Approximate values from a learned model for possibly hypothetical materials

formula	theory	remark	electron barrier [eV]
O-terminated diamond (110)–hafnium dihydride interface	ML-r2SCAN with HSE06 band edges	this method failed a lab check	3.53
InAlAs2 (001)–PdIn interface	ML-r2SCAN with HSE06 band edges	this method failed a lab check	0.64